Learned estimates of DFT results

When Y2Rh2Al3 (C2/m) is calculated with ML-DFT-r2SCAN, the shear modulus is 51 GPa.
When a Ge1−xSnx (x = 0.125)/In0.5Al0.5As0.5Sb0.5 heterostructure on a (110) In0.3Ga0.7As substrate is calculated with ML-HSE06+SOC (remark: this method failed a lab check), the hole barrier from the first layer into the second is 0.23 eV.